Machine-learning estimates, not calculations

## corundum aluminum(III) oxide, diffusion of Al-site As via Al vacancies, q=-1
ML-estimated HSE06 results
migration barrier: 2.55 eV

## SrTiO3 (I4/mcm), As migration by the vacancy mechanism, tetragonal, on O's site, paired with a vacancy of O, charge +1
surrogate HSE06 results
migration barrier: 1.85 eV